Properties predicted by machine learning for known or invented materials (not first-principles results)

- β-Al1.25In0.5Ga0.25O3/β-Al1.25Ga0.75O3 heterostructure grown on β-Al0.75In0.5Ga0.75O3(−201): an ML model of a dielectric-dependent hybrid + spin-orbit coupling (remark: this method failed a lab check) hole barrier from the first layer into the second 0.25 eV